Rough figures, taken from calculations and perturbed at random

compound  symmetry  case  method  remark  result
aluminum nitride (AlN)  -  In<sub>i</sub> migration, charge state +3  approximate r2SCAN  r2SCAN's barrier changed by +0.38 eV from the smaller supercell to the larger, so it may not be converged in the cell's size; In r2SCAN a form with the displaced host atom further from the guest, or the host further rearranged, lies up to 0.3 eV below the lowest compact form  E<sub>m</sub> in the (0 0 1) plane 1.41 eV
cadmium telluride (CdTe)  -  H<sub>i</sub> migration, charge state -1  approximate r2SCAN  -  energy barrier for three-dimensional migration 1.32 eV
Pt  -  Pt-vacancy-assisted migration of Pt-site Re  approximate r2SCAN  -  energy barrier for three-dimensional migration 3.22 eV
lanthanum aluminum oxide (LaAlO<sub>3</sub>)  R-3c  F<sub>i</sub> migration, rhombohedral, charge state -1  approximate HSE06  -  energy barrier for three-dimensional migration 0.63 eV
titanium oxide (TiO<sub>2</sub>)  I4<sub>1</sub>/amd  W<sub>i</sub> migration, anatase, charge state +6  approximate HSE06  In r2SCAN a form with the displaced host atom further from the guest, or the host further rearranged, lies up to 0.5 eV below the lowest compact form  energy barrier for three-dimensional migration 2.66 eV
Ru  P63/mmc  Ti migration by the vacancy mechanism, hcp, on Ru's site, paired with a vacancy of Ru  approximate r2SCAN  -  energy barrier for three-dimensional migration 2.13 eV
Rh  Fm-3m  He migration by the interstitial mechanism, fcc  approximate r2SCAN  -  energy barrier for three-dimensional migration 0.35 eV
indium phosphide (InP)  -  Ga<sub>i</sub> migration, charge state +3  approximate HSE06  -  energy barrier for three-dimensional migration 1.35 eV